orthorhombic CaTa₆Cu₄Ge₂O₂₄ (space group #25) was studied in ML-r2SCAN, where its mean electron mass equals 3 electron masses.

K2GdPuCl6 (space group C2/m) was studied in ML-r²SCAN+U, where its mean electron mass equals 19 electron masses.

Within ML-r²SCAN+rVV10, monoclinic C₄H₄ClCsN₂O₃ (space group #14) is found to have a mean electron mass of 9 electron masses.

Within ML-r²SCAN+rVV10, triclinic C₃H₄KN₃OS₃ (space group #2) is found to have a mean electron mass of 2.5 electron masses.

tetragonal Cd₂AlSbCl₄ (space group #88) was studied in ML-r²SCAN+rVV10, where its mean electron mass equals 0.4 electron masses.

Within ML-r²SCAN+U, monoclinic PbSn(SeO₄)₂ (space group #12) is found to have a mean electron mass of 0.7 electron masses.

CsGe9BiPdS18 (space group P63mc) was studied in ML-r²SCAN+rVV10, where its mean electron mass equals 2.2 electron masses.

Within ML-r²SCAN+rVV10, triclinic Sr₄Nb₂FeCoO₁₂ (space group #2) is found to have a mean electron mass of 2.4 electron masses.